Estimated by a model fitted to DFT

| compound | space group | system | functional | result |
|---|---|---|---|---|
| wurtzite aluminum nitride | - | strontium–boron defect pair (Sr_Al–B_Al) | surrogate HSE06 | pair binding energy (B_Al^{×} + Sr_Al^{×} ⇌ (B_Al-Sr_Al)^{×}, positive means attraction) 1.07 eV |
| HfZrO4 (HZO) | Pc | sulfur–oxygen defect pair (S_O–O_Zr), atomically ordered alloy | surrogate HSE06 | pair binding energy (O_Zr′′′′′ + S_O^{×} ⇌ (O_Zr-S_O)′′′′′, positive means attraction) 1.97 eV |
| wurtzite gallium(III) nitride | - | nitrogen–lutetium defect pair (N_i–Lu_Ga) | ML-predicted HSE06 | pair binding energy (neutral pair from neutral constituents, positive means attraction) 0.4 eV |
| diamond cubic Si | Fd-3m | B on Si's site next to H on Si's site | ML-estimated HSE06 | pair binding energy (neutral pair from neutral constituents, positive means attraction) -0.34 eV |
| 4H-silicon carbide | - | nickel–tin defect pair (Ni_i–Sn_C) | ML-estimated HSE06 | pair binding energy (Sn_C^{•} + Ni_i^{•} ⇌ (Sn_C-Ni_i)^{••}, positive means attraction) 0.53 eV |
| wurtzite ZnO | P63mc | Nb on Zn's site next to a vacancy of O | ML-estimated HSE06 | pair binding energy (Fermi level at the conduction band minimum, positive means attraction) 0.16 eV |
| zinc-blende gallium(III) arsenide | F-43m | hydrogen–carbon defect pair (H_i–C_As) | estimated HSE06 | pair binding energy (Fermi level at the valence band maximum, positive means attraction) 1.36 eV |
| sphalerite-type cadmium telluride | - | nitrogen–vacancy defect pair (N_i–V_Cd) | ML-predicted HSE06 | pair binding energy (V_Cd^{×} + N_i′ ⇌ (V_Cd-N_i)′, positive means attraction) 1.14 eV |